Estimates, from a fitted model

# ML-estimated Young's modulus E [gigapascals]; ML-estimated isotropic shear modulus [GPa]; ML-estimated Debye temperature Θ_D [K]; ML-estimated atomic volume Ω [Å³]; ML-estimated melting point [K]
PC0.873N0.097: 33.4, 13.6, 318, 17.5, 759
K0.95Rb0.05Co2Se2: 48.0, 18.8, 211, 21, 1186
CoNiSe: 111, 41.6, 297, 13.9, 1175
Sm4Cd3Ni2: 67, 24.4, 209, 24, 1060
HoO: 218, 89, 361, 13.8, 2876
TaH4NO3 (Pbcm): 61, 23.9, 349, 9.3, 805
B0.097C0.873Ti (Fm-3m): 433, 182, 905, 10.6, 2955
Sm2BS: 120, 49.3, 320, 21, 1924
Ca3CrN4: 111, 44.0, 466, 14.8, 1783
Y3AlN: 177, 73, 423, 21, 2015
BiMnCu2: 60, 22.6, 178, 16.7, 938
Nb6CuSiC4: 305, 121, 504, 12.8, 2364
Co0.22Fe0.78B (Pnma): 344, 138, 716, 8.2, 1747
Cr1.089Bi0.121Te2 (P-3): 58, 23.2, 190, 25, 1206
AuGe2: 94, 33.9, 238, 19.2, 756
GaBiGe2Te7: 34.1, 13.2, 158, 32, 789
Xe0.9Ir0.1: 7.4, 2.94, 76.4, 52, 257
Ta5HfC6: 510, 218, 587, 11.1, 3922
Ta1.3Ti6.7O0.02: 118, 44.4, 302, 17.6, 1716
HfGa6: 111, 43.2, 282, 17.7, 837
LuSBr (P4/nmm): 43.0, 17.2, 182, 28, 1614
Ta5.7Ti2.3O0.02: 130, 48.6, 229, 17.9, 2239
Cu2Ga0.02Ge0.98Se3: 58, 22.8, 245, 22, 976
Ti0.85Cr2.15 (Fd-3m): 224, 84, 539, 13.5, 1834
Tb2Co2Si2C: 186, 73, 404, 15.7, 1741
Sr2YCu3Se7: 61, 24.0, 226, 23, 1225
Hf3FB: 220, 88, 319, 15.7, 2218
Ba3Zr2Se7 (P42/mnm): 65, 26.2, 224, 29, 1679
Zr5Ga0.08Te3.92 (I4/m): 95, 36.2, 244, 25, 1971
YNa3F6 (P21/c): 60, 24.2, 392, 13.8, 1146
YNi2B2: 201, 76, 453, 12.1, 1728
Nd2Ge2O7: 148, 56, 435, 13.3, 1739